Provenance: each value below was estimated by a machine-learned model emulating the named method, and none was calculated or measured. Some random noise has been added.

Question: For Cu(001)/Mo2N(001) (anti-anatase structure) with 1.1e15 atoms/cm² of O between film and substrate (remark: not checked against measurements), what is the relaxed interfacial work of separation in ML-r2SCAN? Answer: 1.6 J/m2.
In ML-HSE06, the pair binding energy (energy of the isolated neutral defects minus that of the neutral pair) associated with Li at an interstitial site as a nearest neighbour of one Si atom in place of a host Ga atom in β-Ga2O3 is -0.2 eV.
For an interstitial Ru atom in the first coordination shell of a single Ru atom replacing Sc in Sc2O3 (Ia-3) (remark: all defects neutral), the binding energy expected from ML-HSE06 is about 0.7 eV.
The ML-r2SCAN prediction for the relaxed work of adhesion of Pt(001) on GaPO4(01-12) (berlinite structure) with 8.9e14 B atoms per square centimetre trapped beneath the film (remark: not checked against measurements) is about 1.1 J/m2.
Here the segregation energy (best interface site versus semiconductor bulk, negative values favour pile-up) for one S atom in place of a host Si atom at the plane of contact between Ta2C (relaxed from COD 8101059) and Si(001) (remark: an idealized interface) is given by ML-r2SCAN as about -3.2 eV.
Density functional theory with ML-HSE06 puts the defect-pair binding energy for a complex of a single Se atom replacing O and an extra Cu atom between lattice sites at nearest-neighbour separation in θ-Al2O3 (remark: all defects neutral) at about -0.3 eV.
Question: For interstitial C trapped by a vacancy whose nearest neighbours include three As in Ge (Fd-3m), what is the sequential binding energy (energy with which the preformed neutral cluster holds one further neutral interstitial) in ML-HSE06? Answer: 2.0 eV.
At the ML-HSE06 level, the attachment energy (one extra neutral interstitial joining a neutral cluster, positive if bound) for a complex of one vacancy and two P on adjoining lattice sites in Si (Fd-3m) after capturing an extra Pd atom between lattice sites is 3.4 eV.
Within the ML-HSE06 approximation, the binding energy for a defect pair in silicon with Cr on the Si sublattice next to Co on a host lattice site (remark: all defects neutral) takes the value 1.7 eV.
The table lists the ML-HSE06 neutral-pair binding energy (positive when the pair is more stable than its separate neutral parts) for a pair of adjacent defects in TiO2 (P42/mnm) comprising vanadium at an interstitial site and one Se atom in place of a host O atom as 0.0 eV.
In the case of the Sn(100)/MoSi-ended A15-type Mo3Si(001) interface with N at an areal density of 3.2 nm^-2 (remark: not checked against measurements), the work of separation after relaxation from ML-r2SCAN is about 1.31 J/m2.
The ML-r2SCAN result for the work of separation (relaxed separated slabs minus the joined interface, per unit area, with the impurity on its preferred side) of Co(0001) deposited over S impurities at 6.3e14 cm⁻² on rock salt-type LiF(001) (remark: not checked against measurements) is about 0.04 J/m².
Applied to an interface holding 1.3e15 atoms/cm² of F between Cu(111) and MnP-type NiGe(011) (remark: this method has passed no lab check, and failed one on pairs that react), ML-r2SCAN+rVV10 gives the film-substrate work of separation (including relaxation, with the impurity remaining on the surface where it is more stable) as 1.3 J/m2.
Applied to Rh(111) on ThO2(111) (fluorite structure) with S at an areal density of 9.2 nm^-2 trapped beneath the film (remark: not checked against measurements), ML-r2SCAN gives the work of separation (relaxed separated slabs minus the joined interface, per unit area, with the impurity on its preferred side) as 0.3 J/m².
